The numbers that follow are not calculations or measurements: all are machine-learned estimates of what the specified method would give. Some random noise has been added.

The predicted work of separation (relaxed, with the impurity staying on whichever surface gives the lower energy) for an interface holding 7.0 sulfur atoms per square nanometre between Ag(111) and rutile-type TiO2(110) (remark: not checked against measurements), using estimated r2SCAN, is about 0.2 J/m².
The estimated r2SCAN prediction for the relaxed film-substrate work of separation of Ce(001) on TaSi2(10-11) with 11.7 atoms of carbon per square nanometre trapped beneath the film (remark: not checked against measurements) is about 1.9 J/m².
Entry for a La_Ge-H_i pair in zinc-blende GeSi (ordered mixed crystal): estimated HSE06 pair binding energy for neutral defects (positive means attraction) = 2.49 eV.
The segregation energy obtained with estimated r2SCAN for a single vanadium interstitial at the plane of contact between VSi2 and Si(110) (remark: an idealized interface) is about -3.1 eV.
At the estimated r2SCAN level, the segregation energy (minimum dopant energy over interface sites minus its energy within the semiconductor) for sulfur on the Si sublattice at the interface of Si(001) with an overlayer of PtSn2 (relaxed from COD 1539835) (remark: an idealized interface) is about -1.8 eV.
